# A fitted model's guesses for materials that may not exist (not calculations)

SnSi15S32 [I-4] by ML-DFT-r2SCAN → volume 24 Å³ per atom
Na3Li4Ag2Sb3 [Cc] by ML-r2SCAN+rVV10 → volume 21 Å³ per atom
Ca2AlTiO5 [Cc] by ML-r2SCAN+U → volume 12 Å³ per atom
Ca4ZnCoHf4O14 [P-4] by ML-r2SCAN+U → volume 12 Å³ per atom